Surrogate-model predictions

When the Ge-B pair (GeSi–BSi) in 3C-carborundum is calculated with estimated DFT-HSE06, the pair binding energy (positive = bound) for (B_Si-Ge_Si)[-] formed from B_Si[-] + Ge_Si[0] is 0 eV.

We ran ML-DFT-HSE06 on the W-Ta pair (WHf–TaHf) in hafnium(IV) oxide (#29) and found that its pair binding energy (positive = bound) for neutral pair from neutral constituents is 0.24 eV.

When the B-B pair (BAl–BAl) in alpha-aluminum(III) oxide is calculated with estimated DFT-HSE06, the pair binding energy (positive = bound) for (B_Al-B_Al)[2+] formed from B_Al[+] + B_Al[+] is 0.81 eV.

We ran ML-DFT-HSE06 on vanadium in an interstitial position next to Al-site Fe in aluminium nitride and found that its pair binding energy (positive = bound) for (Fe_Al-vanadium_i)[+] formed from Fe_Al[0] + vanadium_i[+] is 1.43 eV.

When the O-Cu pair (O_i–Cu_i) in elemental silicon is calculated with estimated DFT-HSE06, the pair binding energy (positive = bound) for (Cu_i-O_i)[+] formed from Cu_i[+] + O_i[0] is 0.28 eV.

When the N-Lu pair (NO–LuIn) in bixbyite diindium trioxide (#206) is calculated with surrogate DFT-HSE06, the pair binding energy (positive = bound) for (Lu_In-N_O)[4+] formed from Lu_In[0] + N_O[4+] is -0.19 eV.

We ran surrogate DFT-HSE06 on C on Si's site next to interstitial Cr in alpha-quartz SiO2 (P3221) and found that its pair binding energy (positive = bound) for (C_Si-Cr_i)[2+] formed from C_Si[0] + Cr_i[2+] is 1.42 eV.

When Sb on Ga's site next to interstitial N in β-Ga2O3 (C2/m) is calculated with ML-estimated DFT-HSE06, the pair binding energy (positive = bound) for (Sb_Ga-N_i)[3+] formed from Sb_Ga[2+] + N_i[+] is -0.84 eV.

When P on N's site next to interstitial Cr in h-BN (P63/mmc) is calculated with ML-estimated DFT-HSE06, the pair binding energy (positive = bound) for Fermi energy at mid-gap is 0.92 eV.

When the Si-Re pair (SiZr–ReZr) in baddeleyite (zirconium(IV) oxide) is calculated with surrogate DFT-HSE06, the pair binding energy (positive = bound) for (Re_Zr-Si_Zr)[+] formed from Re_Zr[+] + Si_Zr[0] is 0.27 eV.